Gd2Y4S9 (C2/m), (001) surface by ML-r²SCAN => surface energy per unit area 0.66 J/m^2
Li2MnP (P63/mmc) by ML-r²SCAN => Drude plasma frequency 2.53 eV
LaScO3 (Pbcm), La migration by the vacancy mechanism, charge: 3, path: the easiest by ML-r²SCAN on a learned potential's paths => migration energy ΔEm 3.26 eV
RuGe (P213), Al on Ge's site by ML-r²SCAN with HSE06 band edges (remark: further charges may be stable) => acceptor ionization energy (0/-1) 0.00 eV
MnCr₂S₄ (Fd3̄m), temperature: 300 K by ML-r²SCAN => phonon thermal conductivity of the isotopically pure crystal 19.0 W/mK
ScCo2Si2 (Pbcm), (101) surface by an ML model of the study of adsorption in HSE06 (starting from r²SCAN+rVV10's structures) => ΔE_S* (HSE06) -2.44 eV
SrIBr2 (C2/m), Br on I's site, in the growth that favours it most by ML-r²SCAN+rVV10 with HSE06 band edges (remark: further charges may be stable) => formation energy with the Fermi level at midgap 0.26 eV
amorphous Y₅₂Ni₄₀Ta₈ (at.%) by ML-r²SCAN (remark: a learned potential made the glass) => density 6.45 g/cm^3
Y₆FeBi₂ (P6̄2m), (101̄0) facet by ML-r²SCAN+rVV10 => work function Φ 3.16 eV
CeGe7O16 (P1) by ML-r²SCAN => conduction-band effective mass 48 m_e
Sc6Os6InGa16 (Fm-3m) by ML-r²SCAN => Drude plasma frequency 2.07 eV
Y₃HIn₃Ge₂ (Fmm2) by ML-r²SCAN => Drude plasma frequency 3.27 eV
C6H6O4Y (Pbcn) by ML-r²SCAN+rVV10 => conduction-band effective mass 4.7 m_e
Rb₂Y₂O₄·H₂O (C2/c) by ML-r²SCAN => total (electronic + ionic) dielectric constant 11.9
BaLa₄Al₄TiO₁₅ (Cmmm) by ML-r²SCAN => total (electronic + ionic) dielectric constant 36.9
La₃ZnBS₇ (P6₃), antisite La on the Zn sublattice (La_Zn) by ML-HSE (remark: further charges may be stable) => acceptor ionization energy (0/-1) 2.59 eV